Estimates, from a fitted model

Columns: ML-estimated band gap E_g [eV]; ML-estimated formation enthalpy [eV/atom]
RbEuAsS₄ is 1.57 -1.2
BaScCuSe₃ is 1.64 -1.7
BaHo₂Se₀.₂Te₃.₈ is 1.46 -1.8
Yb2Ir1.6Zn0.4O7 is 0.86 -2.2
Mg₃Sb₁.₈₅Bi₀.₁₅ is 0.62 -0.48
BaTeZn₂O₆ is 3.42 -2.0
monoclinic Sr₂InOsS₆ (space group P2₁/c) is 1.08 -1.2
BiCuOCl₂ is 1.72 -1.0